# Values estimated by a neural network for real and hypothetical materials (not calculations)

When Ca6Al8Zn6Co (Fmmm) is calculated with ML-PBEsol+SOC, the ρ(300 K) is 43.3 μΩ cm.

We ran ML-GGA-PBEsol on Cu9NiPt8Au7 (C2/m) and found that its ρ(300 K) is 8.1 μΩ cm.